compound, space group, theory, reflection dip wavelength λ_dip [nm]
La2Ir2In3, C2/m, ML-DFT-r2SCAN, 576
Al2LaGa2, C2/m, ML-DFT-r2SCAN, 518
NiMn2Ge, "F-43m, no. 216", ML-DFT-r2SCAN, 532
TbSc7TeP3Se4, R-3m, ML-DFT-r2SCAN, 612
CaIn2Bi5, I4/mmm, ML-r2SCAN+rVV10, 504
Bi2MnCa, "P4/nmm, no. 129", ML-r2SCAN+rVV10, 591
LaZn6Si2, P4/mmm, ML-DFT-r2SCAN, 520
NiFe2Y3, "P4/mmm, no. 123", ML-DFT-r2SCAN, 470
Ir3LaB, "P4mm, no. 99", ML-DFT-r2SCAN, 542
SrMnTiPt2, I-42m, ML-DFT-r2SCAN, 456
AlPd2Ge, "Fm-3m, no. 225", ML-DFT-r2SCAN, 557
Rh3C, "Fm-3m, no. 225", ML-DFT-r2SCAN, 416
SrCuF6, R-3m, ML-r2SCAN+U, 531
Sr2Ge2Si, "P2_1/m, no. 11", ML-DFT-r2SCAN, 610
Ti3S4, Fd-3m, ML-DFT-r2SCAN, 521
In2YLa9O6, "Pbcm, no. 57", ML-r2SCAN+rVV10, 521
Cr8B2Te5Se5, "P-3m1, no. 164", ML-r2SCAN+rVV10, 531
Pt2SrO4, "I4_1/a, no. 88", ML-DFT-r2SCAN, 558
Cl2RhAl, Pm-3m, ML-r2SCAN+rVV10, 477
Mg2Nb5InGe2As3, Cmmm, ML-r2SCAN+rVV10, 510
RhSc2MgY8, "P-3m1, no. 164", ML-DFT-r2SCAN, 539
Ge5Au, "P-62m, no. 189", ML-DFT-r2SCAN, 586
NiZn3Ca2TeS3, "P2_1/m, no. 11", ML-DFT-r2SCAN, 537
In3CuIr2Mg3, "P-62m, no. 189", ML-DFT-r2SCAN, 442